ML-r²SCAN+rVV10 predicts that amorphous Zn43Ga29Al28 oxide (remark: a learned potential made the glass) has a mass density of 4.65 g/cm³. ML-r²SCAN+rVV10 predicts that non-crystalline 44In2O3-43.3SnO2-5.2Ga2O3-7.5SiO2 (mol%) (remark: a learned potential made the glass) has a mass density of 6.49 g/cm³.